# ML estimates for real and hypothetical materials (not simulated directly)

Calculations on Ti4Fe3NiO12 (C2/c) with ML-HSE06 yield an electronic dielectric constant of 5.4.
Calculations on Na2MgScF7 (Imma) with ML-HSE06 yield an electronic dielectric constant of 1.9.